Surrogate-model predictions

- silicon carbide [#186], Nb hopping between interstitial positions, 4H, singly positive: surrogate r2SCAN migration barrier 2.96 eV
- wurtzite AlN [P63mc], Ta on Al's site next to interstitial Fe: ML-HSE06 complex binding energy (positive = bound) for Ta$_{Al}^{••}$ + Fe$_{i}^{×}$ → (Ta$_{Al}$-Fe$_{i}$)$^{••}$ 0.54 eV
- diamond cubic Si [Fd-3m], Ag on Si's site next to Al on Si's site: surrogate HSE06 complex binding energy (positive = bound) for Ag$_{Si}^{×}$ + Al$_{Si}$′ → (Ag$_{Si}$-Al$_{Si}$)′ 0.75 eV
- θ-Al2O3 [C2/m], Ga on Al's site next to N on O's site: surrogate HSE06 (remark: shallow levels aren't counted) trap level E$_{t}$ − E$_{v}$ (+3/+1) 0.42 eV
- wurtzite GaN [P63mc], Se on N's site next to interstitial Ga: ML-estimated HSE06 complex binding energy (positive = bound) for Se$_{N}^{•}$ + Ga$_{i}^{•}$ + e⁻ → (Se$_{N}$-Ga$_{i}$)$^{•}$ -0.18 eV
- α-quartz SiO2 [P3221], Zn on Si's site next to a vacancy of O: ML-HSE06 (remark: shallow levels aren't counted) trap level E$_{t}$ − E$_{v}$ (-1/-2) 5.16 eV
- dicopper oxide [#224], Si hopping between interstitial positions, cuprite, net charge +4: ML-estimated r2SCAN migration barrier 0.97 eV
- c-indium sesquioxide, pair made of In-site Ca and In-site Ca: estimated HSE06 (remark: shallow levels aren't counted) trap level E$_{t}$ − E$_{v}$ (0/-1) 1.18 eV
- baddeleyite-type hafnium dioxide, pair made of O-site F and an interstitial C atom: ML-predicted HSE06 (remark: shallow levels aren't counted) trap level E$_{t}$ − E$_{v}$ (+3/+2) 2.6 eV
- hexagonal boron nitride, pair made of B-site C and N-site F: ML-predicted HSE06 (remark: shallow levels aren't counted) trap level E$_{t}$ − E$_{v}$ (+1/0) 3.6 eV
- ordered Hf$_{0.5}$Zr$_{0.5}$O$_{2}$ [#7], pair made of O-site Se and Zr-site Si, an ordered alloy: surrogate HSE06 (remark: shallow levels aren't counted) trap level E$_{t}$ − E$_{v}$ (+2/0) 2 eV
- hexagonal lanthanum(III) oxide [#164], pair made of O-site C and O-site F: surrogate HSE06 (remark: shallow levels aren't counted) trap level E$_{t}$ − E$_{v}$ (0/-1) 3.33 eV